| formula | space group | case | theory | remark | result |
|---|---|---|---|---|---|
| Yb on top of 3C-SiC (110) | - | - | ML-r2SCAN | - | interfacial energy γ 1.30 J/m^2 |
| Ti6GaAl5 intermetallic | P2/m, No. 10 | - | ML-r2SCAN | - | enthalpy of formation -0.46 eV/atom |
| Ti2N on top of diamond (001) | - | - | ML-r2SCAN with HSE06 band edges | this method failed a lab check | Ec − EF at the interface 4.05 eV |
| In0.9375Al0.0625As/In0.875Ga0.125As0.5625Sb0.4375 heterojunction, pseudomorphic on InP(110) | - | - | ML-HSE06 + SOC | this method failed a lab check | hole barrier from the first layer into the second layer -0.56 eV |
| Ni2HfO4 (nickel hafnium oxide) | C2/m, No. 12 | - | ML-r2SCAN, quasi-harmonic to first order | - | direction-averaged linear expansion coefficient αL(300 K) computed with the r2SCAN functional 6.7 ppm/°C |
| Ca3B2N4 | Pnnm, No. 58 | H_i defect, growth conditions giving the lowest defect formation energy | ML-r2SCAN with HSE06 band edges | further charges may be stable | formation energy with the Fermi level at midgap 0.93 eV |
| Sr0.5Pb0.5Zr0.5Sn0.5O3/LaAl0.75Y0.25O3 heterojunction, pseudomorphic on NaTaO3(001) | - | - | an ML model of a dielectric-dependent hybrid + SOC | this method failed a lab check | electron barrier from the first layer into the second layer 1.57 eV |
| NbAs (001) (I41md)/HfSi2 (010) (Cmcm) interface | - | - | ML-r2SCAN+rVV10 | this method failed a lab check | work of separation (WoS) 4.57 J/m^2 |
| Cs2Li2CeSe4 | C2/m | - | ML-r2SCAN+rVV10 | - | average electron effective mass 32 m_0 |
| GaP (111)B (F-43m) on a PbSe (111) (Fm-3m) substrate | - | - | ML-r2SCAN+rVV10 with HSE06 band edges | - | hole barrier from the film into the substrate -0.05 eV |
| Li7O2Br3 | I4/mmm, No. 139 | Fe_Li defect | ML-HSE06 | further charges may be stable | (−/0) acceptor level above the valence band 5.21 eV |
| vanadium in nickel at 550 K | - | - | ML-r2SCAN | - | free energy of solute segregation to grain boundaries -0.19 eV |
| LiMgN | Pnma | C on N's site | an ML model of the study of a defect (r2SCAN, against HSE06's band edges) | further charges may be stable | defect formation energy at mid-gap under the most favorable growth conditions 2.11 eV |
| BaSbCuFeO5 | I-4m2, No. 119 | - | ML-r2SCAN+U | without LO-TO splitting | top zone-centre optical mode 693 cm⁻¹ |
| MnNb3O8 (manganese niobium oxide) | P1, No. 1 | - | ML-r2SCAN | - | estimated electronic band gap 0.11 eV |
| (001)-oriented Ho5SbO4 surface | I4/m, No. 87 | - | ML-r2SCAN | - | surface energy γ 0.76 J/m^2 |
| MnRu5Al4 intermetallic | P4/mmm, No. 123 | - | ML-r2SCAN | - | estimated electronic band gap 0.00 eV |
| LaZr intermetallic | Pm-3m, No. 221 | (321) facet | ML-r2SCAN | - | surface energy γ 0.93 J/m^2 |
| BiInO3 (bismuth indium oxide) | R-3, No. 148 | - | ML-r2SCAN | - | effective mass (holes) 2.41 m_0 |
| GdMgO2 | C2/m | - | ML-r2SCAN+U | - | effective mass (holes) 1.18 m_0 |
| Be2SnGeAs4 | I-4 | Al on Ge's site | ML-r2SCAN with HSE06 band edges | further charges may be stable | (−/0) acceptor level above the valence band 0.02 eV |
| Re4Mo4IrN4 (rhenium molybdenum iridium nitride) | Pm, No. 6 | - | ML-PBEsol | - | bulk modulus B0 367 GPa |
| SrTiO3/PbHf0.25Ge0.75O3 heterojunction, pseudomorphic on YInO3(001) | - | - | an ML model of a dielectric-dependent hybrid + SOC | this method failed a lab check | electron barrier from the first layer into the second layer 0.12 eV |
| Co5Cr5B2 | F-43m | - | ML-r2SCAN | - | estimated electronic band gap 0.00 eV |